Note: every value here is a machine-learned estimate of the named method's result; none was calculated or measured. Some random noise has been added.

Turning to the La(111)/rock salt-type TiN(001) interface with 8.4 N atoms per square nanometre (remark: this method has passed no lab check, and failed one on pairs that react), the ML-r2SCAN+rVV10 relaxed work of separation amounts to 1.0 J/m².
For anti-CdI2-type Ta2C(01-12) coated with Bi(0001), with 6.6e14 atoms/cm² of S at the boundary (remark: this method has passed no lab check, and failed one on pairs that react), the work of separation after relaxation expected from ML-r2SCAN+rVV10 is 0.38 J/m2.
Evaluating the relaxed interfacial work of separation for the Cu(111)/TeO2(101) (paratellurite structure) stack with 7.0 atoms/nm² of S between the layers (remark: not checked against measurements) with ML-r2SCAN gives 0.1 J/m2.
For the Ag(111)/Ca-ended CaTiO3(010) (orthorhombic perovskite structure) boundary decorated with Si at 4.3 atoms per nm² (remark: not checked against measurements), the relaxed separation energy per unit area at the ML-r2SCAN level of theory is about 1.02 J/m2.
Turning to LaScO3(100) (orthorhombic perovskite structure) coated with AgMg(110), with 5.5e14 atoms/cm² of Cl at the boundary (remark: not checked against measurements), the ML-r2SCAN relaxed separation work amounts to about 0.80 J/m².
System: the interface between W(110) and Ga2O3(100) (β-gallia structure) containing 8.5 atoms of Zr per square nanometre (remark: this method failed a lab check: a work of adhesion's change between two substrates); functional: ML-r2SCAN+rVV10; relaxed adhesion energy (work per area to split the interface, minimized over which surface keeps the impurity): 2.8 J/m2.
The entry for the Sn(100)/PtSi(111) (MnP structure) junction incorporating Mg at a coverage of 1/2 ML (remark: not checked against measurements) records the ML-r2SCAN relaxed work of separation as about 1.3 J/m2.
If you need the relaxed work of separation (impurity left on the energetically preferred surface) for an overlayer of Pb(001) on TaSi2(11-21) (C40 structure) with N impurities at 6.1e14 cm⁻² at the buried interface (remark: not checked against measurements), ML-r2SCAN gives 0.6 J/m².
